Values estimated by a neural network for known or invented materials (not simulated directly):

Formula & Space group & Method & Threshold energy for direct absorption of 1 per micrometer [eV] \\
\hline
orthorhombic KAgNpS$_3$ & Cmcm & ML-r²SCAN shifted to the HSE06 gap & 2.2 \\